Predictions of a model fitted to DFT (not simulated directly)

ML-DFT-r2SCAN predicts that crystalline MoWC2 on amorphous Al2O3 (remark: a learned potential made the glass) has a unrelaxed work of separation of 0.96 J/m².
ML-DFT-r2SCAN predicts that cubic F12 Ga4 Gd1 H4 (space group I-43m) has a predicted band gap of 0.00 eV.